Cs4SnGe8 (space group P1, no. 1) was studied in ML-r2SCAN, where its clamped-ion dielectric permittivity ε(∞) equals 6.43.
Zr12Be2Si3I6Cl30 (space group Pnma) was studied in ML-r2SCAN, where its ε∞ (r2SCAN) equals 4.59.
Within ML-HSEsol, LiGaSn2Se6 (space group Cc, no. 9) is found to have a clamped-ion dielectric permittivity ε(∞) of 5.79.
K2CuAuS4 (space group Amm2, no. 38) was studied in ML-r2SCAN, where its ε∞ (r2SCAN) equals 5.05.
MgHfWO6 (space group P42nm, no. 102) was studied in ML-HSE06, where its clamped-ion dielectric permittivity ε(∞) equals 4.37.
Y3NiAl3TiO12 (space group Ia-3, no. 206) was studied in ML-r2SCAN, where its clamped-ion dielectric permittivity ε(∞) equals 4.28.
Within ML-HSE06, Cs2TeO3 (space group P-1) is found to have a clamped-ion dielectric permittivity ε(∞) of 2.80.
BaNa3SrTaS6 (space group Fddd, no. 70) was studied in ML-PBE0, where its clamped-ion dielectric permittivity ε(∞) equals 4.33.
Ba3PbZrS6 (space group R-3c, no. 167) was studied in ML-HSE06, where its clamped-ion dielectric permittivity ε(∞) equals 6.23.
Within ML-HSE06, Y2Ni2O5 (space group Cmcm, no. 63) is found to have a clamped-ion dielectric permittivity ε(∞) of 4.42.
YNbO4 (space group P2/c, no. 13) was studied in ML-r2SCANh, where its clamped-ion dielectric permittivity ε(∞) equals 4.41.
Within ML-r2SCAN, KBaZrNbO6 (space group F-43m, no. 216) is found to have an ε∞ (r2SCAN) of 4.93.